# Predictions of a model fitted to DFT (not first-principles results)

Task: estimate the ML-r2SCAN on a learned potential's paths result for Zn migration by the interstitial mechanism in Ca2NiZn10 (space group I4/mmm) (path: the easiest).
Answer: migration barrier 0.15 eV